This document contains no calculations or measurements, only machine-learned estimates of what each named method would give. Some random noise has been added.

Surrogate r2SCAN | In(101) in contact with wurtzite-type ZnO(10-10) across an interface containing S at 1.17 monolayer coverage (remark: not checked against measurements) | interfacial work of separation | 0.8 J/m2
The surrogate r2SCAN functional places the best-site segregation energy (interface minus semiconductor interior) for the Fe_i defect at the interface that Ge(110) forms with Sc (remark: an idealized interface) at -3.13 eV.
For a system consisting of the W interstitial located at the Ge(111)/TiC boundary (remark: an idealized interface), the surrogate r2SCAN interfacial segregation energy (energy at the preferred interface site, taking the semiconductor interior as zero) is -3.34 eV.
Q: What is the surrogate HSE06 stepwise interstitial binding energy for the complex formed when one O atom in an interstitial position joins the Se4V cluster in silicon (remark: all defects neutral)? A: 0.9 eV.
For the defect binding energy (pair and separate parts all uncharged, positive means bound) of SiGe, ordered as zinc blende (the real alloy is random) with Bi substituting for Si sitting right next to the Ca-on-Si substitution, surrogate HSE06 yields about 0.87 eV.
Q: What is the surrogate r2SCAN+rVV10 relaxed work of separation (cost per unit area of detaching the film, with the impurity on the more favourable face) for Ag(111) in contact with W5Si3-type Mo5Si3(101) across an interface containing Al impurities at 8.7e14 cm⁻² (remark: this method has passed no lab check, and failed one on pairs that react)? A: 2.57 J/m2.
Surrogate HSE06 | the Fe interstitial as a nearest neighbour of Al on the Cu sublattice in cuprite Cu2O | pairing energy (isolated neutral defects minus neutral pair, positive if bound) | 1.7 eV
The surrogate HSE06 value of the pair binding energy (neutral charge states, negative if unbound) for substitutional Cr on the Ge site directly beside Li on a host lattice site in germanium is about 1.30 eV.
With the surrogate HSE06 functional, the neutral binding energy (referenced to the two isolated neutral defects, positive if pairing is favoured) for interstitial Zr adjacent to Li on the Si sublattice in SiGe (F-43m) works out to 2.53 eV.
The value we adopt for the surrogate r2SCAN+rVV10 work of separation of HfC(001) (rock salt structure) covered first with 9.3e14 atoms/cm² of H and then with La(111) (remark: this method has passed no lab check, and failed one on pairs that react) is about 2.3 J/m2.
Surrogate r2SCAN+rVV10 relaxed work of separation for the interface between In(101) and C54-type TiSi2(010) containing O at an areal density of 4.9 nm^-2 (remark: this method has passed no lab check, and failed one on pairs that react): about 1.3 J/m².
In the case of an interstitial Cl atom trapped by a vacant site bordered by four B in substitutional positions in silicon (remark: all defects neutral), the incremental interstitial binding energy from surrogate HSE06 is 5.1 eV.
Modelling an interface holding 10.7 atoms of B per square nanometre between Cu(111) and TiSi-ended Mn5Si3-type Ti5Si3(10-11) (remark: not checked against measurements) with surrogate r2SCAN, one finds that the relaxed interfacial work of separation is about 2.1 J/m².
Surrogate r2SCAN puts the segregation energy (final minus initial energy as the dopant leaves the semiconductor interior for the best interface site) for interstitial Sc at the junction of Gd5Si3 and Si(111) (remark: an idealized interface) at about -2.32 eV.
